Machine-learning estimates, not calculations

surrogate r2SCAN+rVV10 gives Re(10-11) deposited on RbF(100) (remark: this method failed a lab check: work of separation) a separation work of 0.53 J m⁻².
surrogate r2SCAN+rVV10 gives BaS3(100) deposited on BaZnOS(110) a separation work of 1 J m⁻².
surrogate r2SCAN+rVV10 predicts that Ta4N5(001) deposited on tetragonal MoO2(001) has a separation work of 2.99 J m⁻².
surrogate r2SCAN+rVV10 predicts that Pd2Si(11-21) deposited on V2AlC(0001) has a separation work of 4.42 J m⁻².
surrogate r2SCAN+rVV10 gives Cmcm ZrSi(111) on Fm-3m CdO(100) (remark: this method failed a lab check: work of separation) a separation work of 1.84 J m⁻².
surrogate r2SCAN+rVV10 predicts that Fd-3m YIr2(111) on Fm-3m Ag(111) has a separation work of 2.53 J m⁻².
surrogate r2SCAN+rVV10 gives ZrNi3(0001) deposited on BeO(0001)B (remark: this method failed a lab check: work of separation) a separation work of 2.15 J m⁻².
surrogate r2SCAN+rVV10 gives Im-3m Ta(100) on I41/amd Sn(100) a separation work of 3.16 J m⁻².